ML-r2SCAN predicts that Y6Si6Ag6Os2Au (I-43m) has a current spin polarisation P of 1 %.
ML-r2SCAN predicts that Ru4Mn3Ag (Pmmm) has a current spin polarisation P of 15 %.
ML-r2SCAN gives Fe9InCu2 (R-3m) a current spin polarisation P of 80 %.
ML-r2SCAN gives RuMgCa2O6 (P21/c) a current spin polarisation P of 100 %.
ML-r2SCAN predicts that Ta12VSn3 (Pmmm) has a current spin polarisation P of -3 %.
ML-r2SCAN gives TiIr14Zn (P4/mmm) a current spin polarisation P of 1 %.
ML-r2SCAN predicts that Sr3AlCd2In3Ni3 (Cmcm) has a current spin polarisation P of 13 %.
ML-r2SCAN predicts that Al2Ir2Ni2FeHf (P-3m1) has a current spin polarisation P of 42 %.
ML-r2SCAN gives AlCo2 (Cmcm) a current spin polarisation P of 81 %.
ML-r2SCAN predicts that Ba2Al11Zn7Mo3Pt3 (C2) has a current spin polarisation P of 4 %.
ML-r2SCAN predicts that Cu2HfV (P4/mmm) has a current spin polarisation P of -13 %.
ML-r2SCAN gives V4Co3Pt3C5Se8 (P63/mmc) a current spin polarisation P of 2 %.